Estimates for ideal, clean interfaces

* Al (111) bonded to WO3 (010) (monoclinic tungsten trioxide type): ML-r²SCAN+rVV10 (remark: this method failed a lab check: a work of adhesion's change between two substrates) work of separation (WoS) 1.63 J m-2
* orthorhombic LaYO3 (001) covered by half-Heusler TmNiSb (110): ML-r²SCAN+rVV10 work of interfacial separation 2.01 J m-2
* hexagonal Dy (0001) covered by hexagonal Hf2S (0001): ML-r²SCAN+rVV10 work of interfacial separation 3.18 J m-2
* CsCl-type HoHg (110) covered by cubic HfRu (100): ML-r²SCAN+rVV10 work of interfacial separation 3.42 J m-2